Estimates for ideal, clean interfaces

Formula; Method; Remark; Result
P63/mmc Hf(10-11) on R-3m Sb(0001); ML-estimated r2SCAN+rVV10; -; work of separation (WoS) 2.05 J/m^2
Sn (100) deposited on SrF2 (110); ML-estimated r2SCAN+rVV10; this method failed a lab check: a work of adhesion's change between two substrates; interfacial cleavage energy 0.32 J/m^2